README: all listed values are machine-learned estimates of what the stated method would give and should not be cited as calculations or measurements. Some random noise has been added.

For reference, the ML-HSE06 neutral complex binding energy for a pair of adjacent defects in SiGe, ordered as zinc blende (the real alloy is random) comprising a single Ta atom replacing Ge and Hf at an interstitial site is 1.6 eV.
The predicted relaxed separation work (lower of the values for leaving the impurity on the film or on the substrate) for the Ag(111)/TaN-ended Ta2N(11-21) (ε-Fe2N structure) junction incorporating 1.2e15 S atoms per square centimetre (remark: this method has passed no lab check, and failed one on pairs that react), using ML-r2SCAN+rVV10, is 0.60 J/m2.
[ML-r2SCAN] The segregation energy per atom (most stable interface position minus a position inside the semiconductor) for Zn at an interstitial site at the GdSi2/Si(110) interface (remark: an idealized interface) is -2.53 eV.
ML-HSE06 predicts the defect-defect binding energy for Mg substituting for B in the first coordination shell of a single Ru atom replacing B in cubic BN (remark: all defects neutral) to be 0.9 eV.
Method: ML-HSE06; property: pair binding strength (energy by which the neutral pair lies below its separate neutral constituents); structure: Se on the Si sublattice and a substitutional Ti atom on neighbouring sites in Si (Fd-3m); value: 1.58 eV.
